Approximate values from a learned model for real and hypothetical materials (not simulated directly):

We ran ML-DFT-r2SCAN on Au₆Co₈CrMg₉Pd₂ (P-31m) and found that its shear modulus is 46.3 GPa. When Bi(0001) on Li-ended LiAlO2(101) (γ-LiAlO2 structure) is calculated with ML-r²SCAN+rVV10 (remark: this method failed a lab check), the interface separation energy is 0.25 J/m². We ran ML-DFT-r2SCAN on CsO₈PaV₂ (P-3m1) (remark: without LO-TO splitting) and found that its ω_max(Γ) is 1008 1/cm. When Cu₂Mn₅Pt₅ (C2/m) is calculated with ML-DFT-r2SCAN, the electrical resistivity at 300 K is 18.7 micro-ohm cm. We ran ML-DFT-r2SCAN on F₁₂Lu₃NaRb₂ (P2₁/m) (at 300 K) and found that its k_L (no isotope scattering) is 1.30 W/(m·K). We ran ML-DFT-HSE06 on the (001) facet of NiO₈TmW₂ (P-1) (from the bulk band edges) (remark: 4f levels left out) and found that its IP is 5.25 eV. When Mn₃O₄ (manganese(II,III) oxide) (Pca2₁) is calculated with ML-DFT-r2SCAN, the isotopically pure average lattice thermal conductivity at 300 K (r2SCAN, BTE) is 4.6 W/(m·K). We ran ML-DFT-r2SCAN on Sc3Ti12Rh8F (P-1) and found that its Drude plasma frequency is 1.74 eV. We ran ML-r²SCAN+rVV10 on BiInLaMgSb (P-1) and found that its enthalpy of formation is -0.66 eV atom⁻¹. We ran ML-r²SCAN with HSE06's shift on In–Si–Te glass (13 at.% In, 36 at.% Si and 51 at.% Te) (remark: a learned potential made the glass; this method failed a lab check) and found that its predicted Tauc gap energy E_T is 0.97 eV. When GaGd₃S₆ (Cmc2₁) is calculated with ML-DFT-r2SCAN, the predicted electronic band gap is 2.42 eV. We ran ML-DFT-HSE06 on the (100) facet of C₂H₁₀GeCl₄N₂ (P2₁/c) (from the bulk band edges) and found that its IP is 7.02 eV.